Approximate values from a learned model for real and hypothetical materials (not first-principles results)

[ML-r²SCAN+rVV10] amorphous P44As43Hf13 oxide (remark: a learned potential made the glass): Young's modulus = 56 GPa
[ML-r²SCAN+rVV10] non-crystalline Hf0.62Al0.38OxNy (N/(N+O) = 0.26) (remark: a learned potential made the glass): Young's modulus = 164 GPa